# ML estimates for known or invented materials (not first-principles results)

[ML-HSE] Cu2BeSnTeSe3 [Cm, no. 8], Al replacing Sn (AlSn) (remark: further charges may be stable): charge-state transition level (0/−1) referenced to the VBM = 0.05 eV
[ML-r²SCAN] La2Pd3Fe(10-14) surface [R-3m, no. 166]: electron work function = 2.92 eV
[ML-PBEsol+U] MgFeCr4O8 [Cmc21, no. 36]: high-frequency dielectric constant = 5.50
[ML-r²SCAN] amorphous Zr65Cu27Ni8 (remark: a learned potential made the glass): formation energy = -0.05 eV atom⁻¹